1. Cs2SnF6 in Fm-3m, #225: ML-r²SCAN shifted to the HSE06 gap direct contribution to the absorption coefficient at 589 nm 0.0 per μm
2. Li2SO4 in Fddd, #70: ML-r²SCAN shifted to the HSE06 gap direct contribution to the absorption coefficient at 589 nm 0.0 per μm
3. Sr4ZnFe3Si8O24 in P2, #3: ML-r²SCAN+U shifted to the HSE06 gap direct contribution to the absorption coefficient at 589 nm 0.0 per μm
4. Na3PaS4 in P21/m, #11: ML-r²SCAN shifted to the HSE06 gap direct contribution to the absorption coefficient at 589 nm 0.0 per μm
5. BaPo2F5 in P-1, #2: ML-r²SCAN+U+rVV10 shifted to the HSE06 gap direct contribution to the absorption coefficient at 589 nm 9.5 per μm
6. AlSr2Y6O12 in P1, #1: ML-r²SCAN shifted to the HSE06 gap direct contribution to the absorption coefficient at 589 nm 1.4 per μm
7. IrTaO4 in I41md: ML-r²SCAN shifted to the HSE06 gap direct contribution to the absorption coefficient at 589 nm 0.0 per μm
8. BaCu(GeO3)2 in P-1, #2: ML-r²SCAN shifted to the HSE06 gap direct contribution to the absorption coefficient at 589 nm 0.0 per μm
9. Cs2CaMnBr6 in R-3, #148: ML-r²SCAN+U+rVV10 shifted to the HSE06 gap direct contribution to the absorption coefficient at 589 nm 0.0 per μm
10. Ac3TlS6 in P21/m, #11: ML-r²SCAN shifted to the HSE06 gap+SOC direct contribution to the absorption coefficient at 589 nm 3.5 per μm
11. NaLiBeF4 in Pnma, #62: ML-r²SCAN shifted to the HSE06 gap+SOC direct contribution to the absorption coefficient at 589 nm 0.0 per μm
12. Mg2MnFeF12 in P1, #1: ML-r²SCAN shifted to the HSE06 gap direct contribution to the absorption coefficient at 589 nm 0.2 per μm
13. AgBrF5 in P-1, #2: ML-r²SCAN+rVV10 shifted to the HSE06 gap direct contribution to the absorption coefficient at 589 nm 0.0 per μm
14. K3La3Ga6Se7S5 in C2/m, #12: ML-r²SCAN+rVV10 shifted to the HSE06 gap direct contribution to the absorption coefficient at 589 nm 0.0 per μm
15. ordered K0.5Cs0.5GaCl4 in P-6, #174: ML-r²SCAN+rVV10 shifted to the HSE06 gap direct contribution to the absorption coefficient at 589 nm 0.0 per μm
16. BaNiO3 in P63/mmc: ML-r²SCAN+rVV10 shifted to the HSE06 gap direct contribution to the absorption coefficient at 589 nm 0.0 per μm
17. At3I3Cl4 in P1: ML-r²SCAN+rVV10 shifted to the HSE06 gap direct contribution to the absorption coefficient at 589 nm 0.3 per μm
18. CsSc2F7 in Cmmm: ML-r²SCAN shifted to the HSE06 gap direct contribution to the absorption coefficient at 589 nm 0.0 per μm
19. ordered Ba2Mg0.5Zn0.5As2 in P21, #4: ML-r²SCAN+rVV10 shifted to the HSE06 gap direct contribution to the absorption coefficient at 589 nm 10.0 per μm
20. ordered Cs0.5Rb1.5MoBr2F4 in P-1, #2: ML-r²SCAN+U shifted to the HSE06 gap direct contribution to the absorption coefficient at 589 nm 0.0 per μm
21. Y3BiSb3AsO16 in P21/m, #11: ML-r²SCAN shifted to the HSE06 gap+SOC direct contribution to the absorption coefficient at 589 nm 0.0 per μm
22. CrGeSO6 in P42nm, #102: ML-r²SCAN+U shifted to the HSE06 gap direct contribution to the absorption coefficient at 589 nm 0.0 per μm
23. SnSiS3 in P1, #1: ML-r²SCAN+rVV10 shifted to the HSE06 gap direct contribution to the absorption coefficient at 589 nm 0.0 per μm
24. NiSbS3 in C2/m, #12: ML-r²SCAN shifted to the HSE06 gap+SOC direct contribution to the absorption coefficient at 589 nm 32.0 per μm